crystal  method  remark  formation energy [eV/atom]
amorphous Ge26Te52S14Sb8  ML-r²SCAN+rVV10  a learned potential made the glass  0.0
amorphous 47ZrO2–39TiO2–14SiO2 (mol%)  ML-r²SCAN+rVV10  a learned potential made the glass  -3.4
amorphous Fe47Co42B11  ML-r2SCAN  a learned potential made the glass  0.0
amorphous Ge14In6Se80  ML-r²SCAN+rVV10  a learned potential made the glass  -0.1
amorphous Sb16Ge13P11Te60  ML-r²SCAN+rVV10  a learned potential made the glass  0.1
amorphous Si84Sc16 oxide  ML-r²SCAN+rVV10  a learned potential made the glass  -3.1
amorphous 61WO3–39ZnO (mol%)  ML-r²SCAN+rVV10  a learned potential made the glass  -2.1
amorphous Ta78N22  ML-r2SCAN  a learned potential made the glass  -0.4